Estimates, from a fitted model

Columns: ML-estimated lattice constant a [Å]; ML-estimated modulus of compression [GPa]; ML-estimated thermal conductivity [W/(m K)]; ML-estimated Debye temperature θ_D [K]; ML-estimated modulus of elasticity [GPa]
YbMo16O44 [R-3] = 10.9 42.5 3.10 340 67
PrFe1.88Co0.12Si2 [I4/mmm] = 3.95 114 10.4 420 180
Zr6RhSb2 [P-62m] = 7.7 116 12.2 300 160
Ag3Li3Ga2F12 [Ia-3d] = 8.7 63 1.25 320 59
EuSn2Bi2 [P4/nmm] = 4.93 43.5 9.6 140 49.7
Zr0.23Nb0.77C [Fm-3m] = 4.76 272 39.6 770 466
Cs3Sb2I6Cl3 [P-3m1] = 7.9 13.2 0.277 120 17.5
Nd4Ru6O19 [I23] = 9.0 170 3.50 430 174
SmNi3H3O6 [R3m] = 5.76 112 2.91 460 135
InCuNiPdAu [Fm-3m] = 4.04 143 47.1 230 122
HoOs [Pm-3m] = 3.30 146 46.7 240 143
CsGeCl2.9I0.1 [Pm-3m] = 6.28 18.4 0.66 180 25.2
Cs3ScBr6 [Fm-3m] = 11.6 13.4 0.52 120 17.4
NdTi4V12 [Im-3] = 8.8 125 7.7 300 92
Ce0.47La0.53O1.885 [Fm-3m] = 5.54 166 7.4 430 192
CuCr1.8Ti0.2Se4 [Fd-3m] = 10.7 81 1.64 240 71
TmPtSn [F-43m] = 7.2 125 17.6 250 139
BaCRu [P-6m2] = 4.35 67 4.81 220 72
PrW2Ge2 [I4/mmm] = 4.52 138 10.6 280 169
Zn2GaCu0.95Li0.05S4 [I-42m] = 5.33 82 5.2 350 92
In0.66Pd0.8607Pt0.0453Au0.434 [Pm-3m] = 4.44 135 37.2 210 107
ZrPt2 [P6_3/mmc] = 4.28 204 12.8 260 182
LaSbPd [P-62m] = 5.01 79 1.63 220 89
TbMgPt2 [Fm-3m] = 6.5 123 37.5 220 111
Y1.94Pr0.06O3 [Ia-3] = 11.2 147 9.1 480 174
SiZn12 [I4/mmm] = 8.4 78 53 300 102
Ba2MgB1.9Ga0.1O6 [R-3m] = 5.96 90 2.97 350 91
NaLi2YF6 [Fm-3m] = 7.6 56 2.03 450 79
MnCuAsO [P4/nmm] = 3.65 78 5.01 240 74
Mg3Ir4Si4 [I-43m] = 8.3 167 6.1 320 182
TmHf2 [Fd-3m] = 6.3 81 14.4 210 103
Ce0.83Nd0.17O1.95 [Fm-3m] = 5.67 194 7.0 440 211